Machine-learning estimates, not calculations

| crystal | functional | remark | work of separation [J/m²] |
|---|---|---|---|
| rhombohedral CaSnF6(01-12)/rhombohedral RbErO2(0001) | ML-predicted r²SCAN+rVV10 | - | 0.43 |
| tetragonal CdZnTe2(100) [zincblende (110)]/orthorhombic Ba5Sb4(201) | ML-predicted r²SCAN+rVV10 | - | 0.92 |
| fcc Ac(111)/orthorhombic CrSBr(001) | ML-predicted r²SCAN+rVV10 | this method failed a lab check: work of separation | 0.58 |
| hexagonal Cd(10-10)/cubic V3Sn(110) | ML-predicted r²SCAN+rVV10 | - | 2.87 |